Compound  Space group  Theory  Theoretical maximum power conversion efficiency of a 0.5 μm thick solar cell from direct absorption [%]
Li3Mg2US6  C2/m  ML-r2SCAN shifted to the HSE06 gap  2.5
NaNp3Ti2Tl3Sb3O24  P-4, #81  ML-r2SCAN shifted to the HSE06 gap  5.1
BiAlTeO6  P-31c, #163  ML-r2SCAN shifted to the HSE06 gap  0.3
K9Mg6Br6Cl10F5  I4/mmm  ML-r2SCAN+U+rVV10 shifted to the HSE06 gap  0.0
RhAsS  Pmn2_1, #31  ML-r2SCAN+rVV10 shifted to the HSE06 gap  12.6
NaSn2(SbO4)3  R-3c, #167  ML-r2SCAN shifted to the HSE06 gap  0.3
C14H14N2  P-1, #2  ML-r2SCAN+rVV10 shifted to the HSE06 gap  0.4
Ho2Pb2O7  Fd-3m, #227  ML-r2SCAN shifted to the HSE06 gap  5.5
Na3LiHf2Se6  C2/m  ML-r2SCAN+rVV10 shifted to the HSE06 gap  5.1
InSb3(PO4)6  Pc  ML-r2SCAN shifted to the HSE06 gap  0.0
BiY2ScO6  R3, #146  ML-r2SCAN+U shifted to the HSE06 gap  0.0
BaLuSi4N7  P63mc  ML-r2SCAN shifted to the HSE06 gap  0.0
NASICON-type NaHf2(AsO4)3  -  ML-r2SCAN shifted to the HSE06 gap  0.0
Rb2BeH4  Pnma, #62  ML-r2SCAN shifted to the HSE06 gap  0.0
AgVSnS4  P-1  ML-r2SCAN shifted to the HSE06 gap  27.9
Rb2SnCdO4  I-42m  ML-r2SCAN shifted to the HSE06 gap  1.5
Na8GeO3N2  P1, #1  ML-r2SCAN shifted to the HSE06 gap  13.2
AgAsGeS3  P2_1/m, #11  ML-r2SCAN+rVV10 shifted to the HSE06 gap  23.4
Ba3(BO3)(PO4)  Pna2_1, #33  ML-r2SCAN shifted to the HSE06 gap  0.0
Sr2La2CdMnO8  C2/m, #12  ML-r2SCAN+U shifted to the HSE06 gap  5.5
CaIn2S4  Cccm  ML-r2SCAN+rVV10 shifted to the HSE06 gap  1.8
NaMg4Sb3  R-3m, #166  ML-r2SCAN shifted to the HSE06 gap  11.9
Sr4SiP4  Fdd2  ML-r2SCAN+rVV10 shifted to the HSE06 gap  20.6
OP5  Pmn21  ML-r2SCAN shifted to the HSE06 gap  17.9
CaInGaSeS3  P1  ML-r2SCAN shifted to the HSE06 gap  1.8
C2H3CuN4S  P2_1/c, #14  ML-r2SCAN+rVV10 shifted to the HSE06 gap  0.9
RbAuF4  Immm, #71  ML-r2SCAN shifted to the HSE06 gap  0.0
K2NaCaBr5  Cmc2_1, #36  ML-r2SCAN shifted to the HSE06 gap with spin–orbit coupling  0.0
Cs3VS4  Pnma  ML-r2SCAN+rVV10 shifted to the HSE06 gap  5.1
Ba5Ca4Gd2Tm6O21  Cc, #9  ML-r2SCAN shifted to the HSE06 gap  0.0
TlUF6  Fm-3m, #225  ML-r2SCAN+U shifted to the HSE06 gap  0.0
Bi6O13  Imm2  ML-r2SCAN shifted to the HSE06 gap  14.6